formula; symmetry; method; formation energy from the elements [eV/atom]
TiVAu6; P-6m2, no. 187; ML-DFT-r2SCAN; -0.21
Sr2NdNb3O12; P-1; ML-DFT-HSE06; -2.87
Fe4RhGe2; R-3m; ML-DFT-r2SCAN; -0.12
Tl2GeO3; Cm; ML-DFT-r2SCAN; -1.31